Machine-learning estimates for known or invented materials (not first-principles results).

NaInGe (P4/nmm)
functional: ML-r²SCAN
rigidity modulus: 17.5 GPa

AgIr4Te8 (F-43m)
functional: ML-r²SCAN+rVV10
rigidity modulus: 16.3 GPa